compound  symmetry  theory  formation enthalpy [eV atom⁻¹]
Sc2Zn4O9  #13  ML-r²SCAN+U  -2.0
Be4HgZnP4  #115  ML-DFT (r2SCAN)  -0.2
Cs7RbSr4Mg4As8  #5  ML-r²SCAN+rVV10  -0.9
La17Ga6FeO36  #1  ML-hybrid DFT (HSE06)  -3.1
ZnPdGa2Te5  #194  ML-r²SCAN+rVV10  -0.3
BaPd4Co4  #87  ML-DFT (r2SCAN)  -0.1
Y8Al3Pd6  Pnnm  ML-DFT (r2SCAN)  -0.8
Sn3CuSiSe7  #42  ML-DFT (r2SCAN)  -0.4